| formula | symmetry | theory | result |
|---|---|---|---|
| Pt2SbTe3 | P-3m1 | ML-r²SCAN+rVV10 | bulk modulus B 61 GPa |
| NbCu6Mo2Pt27 | P-4m2 | ML-r2SCAN | estimated band-gap energy 0.00 eV |